Formula, Method, Remark, Result
crystalline AgNi on an amorphous HfO2 substrate, ML-r2SCAN, a learned potential made the glass, unrelaxed work of separation 0.99 J/m²
amorphous Nb0.8Si0.2O1.75N0.44/Ge interface, ML-r2SCAN with hybrid band edges, a learned potential made the glass; this method failed a lab check, electron barrier 0.98 eV